ML-r2SCAN gives Mn2Nb6Fe9Ni3Pb4 in #12 a product of resistivity and electron mean free path along the least favourable axis of 61 ×10⁻¹⁶ Ω m².

ML-r2SCAN predicts that SrHg2 in #74 has a product of resistivity and electron mean free path along the least favourable axis of 22.3 ×10⁻¹⁶ Ω m².